Nb0.5Zr0.4Bi0.1O2.2 glass by ML-r²SCAN+rVV10 (remark: a learned potential made the glass) => formation energy -3.05 eV/atom
CoBaSi [P4/nmm] by ML-r²SCAN+rVV10 => bulk modulus 29.2 GPa
Nb4CoGe [P4/ncc], Co and Ge on each other's sites, charge: 0 by ML-DFT-r2SCAN => energy to exchange two nearby atoms 0.20 eV
NiSb on 4H-SiC(0001) by ML-r²SCAN with HSE06 band edges (remark: this method failed a lab check) => electron barrier 1.23 eV
Pb2SrSe3 (015) [Immm] by ML-r²SCAN+rVV10 => ionization potential 4.69 eV
TeAs [Fm-3m], As/Te site exchange, charge: 0 by ML-DFT-r2SCAN => energy to exchange two nearby atoms 0.13 eV
Al5Ba5Si [P-6m2] by ML-DFT-r2SCAN => resistivity at 300 K 93 μΩ cm
SrAgAsO4 [Imma] by ML-DFT-r2SCAN => static dielectric constant 10.3
Ge0.46Si0.1Te0.32S0.12 glass by ML-r²SCAN+rVV10 (remark: a learned potential made the glass) => Young's modulus 35.4 GPa
AlTiRh2 [Cm] by ML-DFT-r2SCAN => bulk modulus 209 GPa
Si0.76Ta0.24O2.12 glass by an ML model of a learned potential => density 3.36 g/cm³
Pd4Hf3As4 (10-10) [P63/mmc] by ML-DFT-r2SCAN => surface energy 1.09 J/m2